Estimates, from a fitted model

% Al0.79Ga0.21PO4: ML-estimated bulk modulus = 31 GPa
The ML-estimated nanoindentation hardness of Hf$_{4}$GaB$_{2}$S is on the order of 922 HV.
Working with Rb$_{3}$Ca$_{3}$PbI$_{11}$? Remember its ML-estimated band-gap energy is 3.30 eV.
Ba3EuRhO6 (R-3c) (room temperature) — ML-estimated c-axis length: 0.830 nm